Estimates, from a fitted model

Columns: ML-estimated melting point [K]; ML-estimated Debye temperature Θ_D [K]; ML-estimated modulus of compression [gigapascals]; ML-estimated volume per atom [Å³ per atom]
Cs2As3 is 890 140 13.8 39.1
EuCoO3 is 1900 440 177 10.76
Rb2SBr6 is 800 140 15.7 31.7
Cs5NdZrBr12 is 950 130 12.7 39.1
GaBiBr6 (space group C2/m, #12) is 530 130 12.6 33.6
BrO3Sr2Y is 2000 340 73 18.70
Ca2TeO5 is 2000 510 123 12.80
Y4La2O9 is 2500 430 137 15.70
Ru3WI4Br9 is 590 120 14.7 30.9
NaPr3Gd4O11 is 2200 380 131 14.68
Ca2MgNi2 is 920 310 51 21.9
LiCoSn is 1000 310 65 15.78
Na6CuCl8 is 760 260 23.7 22.3
NaB2Pt is 1600 360 107 13.08
Ho2Sn3Ir is 1700 240 95 23.1
Dy26Co8In9 is 1200 210 61 25.2
HfIn2 is 1400 240 89 21.8
Y0.4Ga0.6N is 2000 490 152 13.17
CoGa2 is 1100 410 128 14.31
Y2MgO4 is 2400 530 136 13.37
Pr3LuO6 is 2400 360 140 15.85
Al3Sn7 is 620 240 54 24.7
Ga2W is 1500 330 160 15.54
ZrIn is 1800 310 94 21.9